Output of a DFT surrogate for possibly hypothetical materials:

titanium monoboride contact to H-terminated diamond (111)
functional: ML-r2SCAN with HSE06 band edges
remark: this method failed a lab check
electron barrier: 4.7 eV

scandium monoselenide contact to InAlP2 (110)
functional: ML-r2SCAN with HSE06 band edges
remark: this method failed a lab check
electron barrier: 1.1 eV

TaPt2 on InAlP2(110)
functional: ML-r2SCAN with HSE06 band edges
remark: this method failed a lab check
electron barrier: 1.1 eV

HfMo2 contact to 4H-SiC (000-1)
functional: ML-r2SCAN with HSE06 band edges
remark: this method failed a lab check
electron barrier: 1.6 eV

IrSi on 6H-SiC(000-1)
functional: ML-r2SCAN with HSE06 band edges
remark: this method failed a lab check
electron barrier: 1.4 eV

AuPb2 contact to gallium arsenide (110)
functional: ML-r2SCAN with HSE06 band edges
remark: this method failed a lab check
electron barrier: 0.8 eV

antimony contact to InAlP2 (001)
functional: ML-r2SCAN with HSE06 band edges
remark: this method failed a lab check
electron barrier: 1.1 eV

ScH2 on InP(001)
functional: ML-r2SCAN with HSE06 band edges
remark: this method failed a lab check
electron barrier: 0.1 eV

scandium arsenide contact to silicon (111)
functional: ML-r2SCAN with HSE06 band edges
remark: this method failed a lab check
electron barrier: 0.3 eV

Mg2Cu contact to α-Ga2O3 (0001)
functional: ML-r2SCAN with HSE06 band edges
remark: this method failed a lab check
electron barrier: -0.1 eV

Ni3Sn4 contact to AlGaN2 (0001)
functional: ML-r2SCAN with HSE06 band edges
remark: this method failed a lab check
electron barrier: 1.7 eV

trinickel silicide contact to Cd2SeTe (001)
functional: ML-r2SCAN with HSE06 band edges
remark: this method failed a lab check
electron barrier: 0.1 eV

ScNiGa2 contact to diamond (100)
functional: ML-r2SCAN with HSE06 band edges
remark: this method failed a lab check
electron barrier: 4.0 eV

dirhodium phosphide contact to silicon (111)
functional: ML-r2SCAN with HSE06 band edges
remark: this method failed a lab check
electron barrier: 0.5 eV

NbRh on SiGe(001)
functional: ML-r2SCAN with HSE06 band edges
remark: this method failed a lab check
electron barrier: 0.7 eV

nickel monoaluminide contact to silicon (100)
functional: ML-r2SCAN with HSE06 band edges
remark: this method failed a lab check
electron barrier: 0.5 eV

tungsten digermanide contact to 6H-SiC (000-1)
functional: ML-r2SCAN with HSE06 band edges
remark: this method failed a lab check
electron barrier: 1.5 eV

niobium digermanide contact to SiGe (100)
functional: ML-r2SCAN with HSE06 band edges
remark: this method failed a lab check
electron barrier: 0.7 eV

Lu on Si(001), with segregated Sc
functional: ML-r2SCAN with HSE06 band edges
remark: this method failed a lab check
electron barrier: 0.1 eV

V2B3 contact to H-terminated diamond (110)
functional: ML-r2SCAN with HSE06 band edges
remark: this method failed a lab check
electron barrier: 4.9 eV

Sc3CoC4 contact to O-terminated diamond (111)
functional: ML-r2SCAN with HSE06 band edges
remark: this method failed a lab check
electron barrier: 3.8 eV

YPd3 on SiGe(110)
functional: ML-r2SCAN with HSE06 band edges
remark: this method failed a lab check
electron barrier: 0.7 eV

iron contact to 3C-SiC (100)
functional: ML-r2SCAN with HSE06 band edges
remark: this method failed a lab check
electron barrier: 0.4 eV

PdCu3 on AlGaN2(10-10)
functional: ML-r2SCAN with HSE06 band edges
remark: this method failed a lab check
electron barrier: 2.3 eV

V3Ge contact to cadmium telluride (001)
functional: ML-r2SCAN with HSE06 band edges
remark: this method failed a lab check
electron barrier: 0.5 eV

Pd3P contact to InGaP2 (110)
functional: ML-r2SCAN with HSE06 band edges
remark: this method failed a lab check
electron barrier: 0.9 eV

purple plague contact to germanium (111)
functional: ML-r2SCAN with HSE06 band edges
remark: this method failed a lab check
electron barrier: 0.7 eV

Zr6FeAl2 contact to zinc oxide (0001)
functional: ML-r2SCAN with HSE06 band edges
remark: this method failed a lab check
electron barrier: -0.4 eV

Au2Ga contact to diamond (110)
functional: ML-r2SCAN with HSE06 band edges
remark: this method failed a lab check
electron barrier: 4.1 eV

Ti2Ga on Si(001), with segregated La
functional: ML-r2SCAN with HSE06 band edges
remark: this method failed a lab check
electron barrier: 0.2 eV

palladium diarsenide contact to indium arsenide (110)
functional: ML-r2SCAN with HSE06 band edges
remark: this method failed a lab check
electron barrier: -0.3 eV

Pt7Cu contact to aluminum nitride (0001)
functional: ML-r2SCAN with HSE06 band edges
remark: this method failed a lab check
electron barrier: 3.4 eV